Compound; Space group; Theory; Remark; Result
Pd7Th3Si4; C2/m; ML-r²SCAN; -; optical reflectivity R at 633 nm 51.0 %
PtMnSiO6; C2/c; ML-r2SCAN+U; -; minimum unscreened plasma frequency 0.48 eV
Sm2BaO4; Pnma; ML-HSE06; 4f levels left out; bandgap calculated with spin–orbit coupling (SOC) 4.61 eV
Fe2Pr2O3Te2; I4/mmm; ML-r²SCAN; -; elastic constant C11 167 GPa